crystal  space group  system  method  remark  result
tetragonal BaGdBiTe4  I-42d  -  ML-DFT-HSE06  -  estimated smallest direct band-gap energy E_g,dir 1.5 eV
cubic Co4ScS4  P-43m  -  ML-DFT-r2SCAN  -  reflectivity at the bottom of the spectral dip 31 %
hexagonal ruthenium(III) iodide  P63/mcm  -  ML-r2SCAN+rVV10  -  F_vib including zero-point energy at 600 K -227 meV/atom
tetragonal Ni3GaAl2  P4/mmm  -  ML-DFT-r2SCAN  -  real part ε_1 of the complex permittivity for 633 nm light 2
rhombohedral Mg3In2Te6  R3  300 K  ML-r2SCAN+rVV10  -  κ-weighted median phonon speed 1.5 km s⁻¹
triclinic Ti6Sb2Mo7C3  P-1  -  ML-DFT-r2SCAN  -  absorption cross section per unit volume of a small sphere in water from 700 to 1350 nm 4.0 μm²/μm³
monoclinic Ti3ScTe  P21/m  -  ML-DFT-r2SCAN  -  Debye velocity 3.2 km s⁻¹
cubic Tl2Ba5F12  Im-3m  -  ML-r2SCAN+rVV10  -  m*_DOS,h 8 m₀
AgInTe2(110) covered by Au(111)  -  -  ML-r2SCAN+rVV10 with HSE06 band edges  this method failed a lab check  Schottky barrier height for holes 0.6 eV
monoclinic CsMg2(BO3)F2  Pm  -  ML-r2SCAN shifted to the HSE06 gap  -  ideal solar conversion efficiency of a 0.5 micron thick PV cell without phonon-assisted absorption 0 %
tetragonal ZnAgBiF6  P42nm  -  ML-r2SCAN+SOC  -  spin-orbit-induced spin splitting in the conduction band 63 meV
tetragonal MgWRu2  P4/mmm  -  ML-DFT-r2SCAN  -  universal anisotropic index 0.16